Values estimated by a neural network for possibly hypothetical materials (not calculations):

| compound | symmetry | method | estimated band-gap energy [eV] |
|---|---|---|---|
| BaCd2Sb2 | P-3m1 | ML-DFT-HSE06 | 0.62 |
| CdAlSbTe | R3m | ML-DD-r2SCANH with spin-orbit coupling | 1.75 |
| Y2Zn2Se5 | Cm | ML-DFT-HSE06 | 2.07 |
| Sc2Ni2SnTe | I-42d | ML-HSE06+D3 | 0.44 |